These calculated values have been blurred a little, so none is exact.

Estimated Ec − EF at the interface for an Ir contact to Ga2AsP(001) (remark: this method failed a lab check: a barrier's change between two contacts on one III–V crystal; this method failed a lab check: a barrier's change between two nitrides or other such compounds on Si or Ge) (approximate r2SCAN with HSE06 band edges): 1.1 eV.
For the Ec − EF at the interface of Rh(001)/HfO2(−111) (baddeleyite structure), approximate r2SCAN+rVV10 with HSE06 band edges yields 2.75 eV.
Using approximate r2SCAN+rVV10 with HSE06 band edges, we find that the Ec − EF at the interface for Mo(110)/HfO2(001) (baddeleyite structure) is 1.52 eV.
[approximate r2SCAN with HSE06 band edges] The Ec − EF at the interface for a Ni2P contact to GaN(0001) (remark: this method failed its lab check) is 1.2 eV.
With the approximate r2SCAN with HSE06 band edges functional, the Ec − EF at the interface for a Ru contact to 4H-SiC(000-1) (remark: this method failed its lab check) works out to about 1.68 eV.
Within approximate r2SCAN+rVV10 with HSE06 band edges, the Ec − EF at the interface for Os(0001)/Y2SiO5(001) (X2 oxyorthosilicate structure) comes to about 3.63 eV.
For a CoSi2 contact to Si(110), with segregated Pt (remark: this method failed its lab check), the Ec − EF at the interface expected from approximate r2SCAN with HSE06 band edges is 0.80 eV.
Our approximate r2SCAN+rVV10 with HSE06 band edges estimate of the Ec − EF at the interface for Fe(110) on HfO2(111) (baddeleyite structure) is about 1.66 eV.
Approximate r2SCAN+rVV10 with HSE06 band edges Ec − EF at the interface for monolayer HfSe2 on a Ca2N electrode (remark: this method failed a lab check: a barrier's change between two contacts, against spectra): about -0.15 eV.
Question: For the hexagonal WC(11-20)/olivine-type Ca2GeO4(010) contact (remark: this method failed a lab check: a barrier's change between two metals on one substrate), what is the Ec − EF at the interface in approximate r2SCAN+rVV10 with HSE06 band edges? Answer: 0.99 eV.
The Ec − EF at the interface for a VPt3 contact to 6H-SiC(000-1) (remark: this method failed its lab check), according to approximate r2SCAN with HSE06 band edges, is 1.38 eV.
For amorphous Al0.8La0.2O1.09N0.27 on top of GaN (remark: a learned potential made the glass; this method failed a lab check: barrier for electrons), the conduction-band offset (insulator minus the semiconductor) at the approximate r2SCAN with hybrid band edges level of theory is about 1.68 eV.
The Ec − EF at the interface for Os on InGaAs2(110) (remark: this method failed a lab check: a barrier's change between two contacts on one III–V crystal; this method failed a lab check: a barrier's change between two nitrides or other such compounds on Si or Ge), according to approximate r2SCAN with HSE06 band edges, is about -0.4 eV.
In the case of a Ni2Si contact to Si(111), with segregated Mg (remark: this method failed its lab check), the Ec − EF at the interface from approximate r2SCAN with HSE06 band edges is 0.0 eV.
Based on approximate r2SCAN+rVV10 with HSE06 band edges, the Ec − EF at the interface for Pm-3m LaPd3(111) on P63/mmc BN(0001) (remark: this method failed a lab check: a barrier's change between two metals on one substrate) is estimated at 1.67 eV.
For a system consisting of a TaPd3 contact to diamond(001) (remark: this method failed its lab check), the approximate r2SCAN with HSE06 band edges Ec − EF at the interface is 4.2 eV.
For the Ec − EF at the interface of I4/mcm Mo5Si3(101) on P4/ncc Sr3SiO5(110) (remark: this method failed a lab check: a barrier's change between two metals on one substrate), approximate r2SCAN+rVV10 with HSE06 band edges yields 2.51 eV.
The short answer is that the approximate r2SCAN with HSE06 band edges Ec − EF at the interface for a ReSi contact to Si(111) is 0.3 eV.
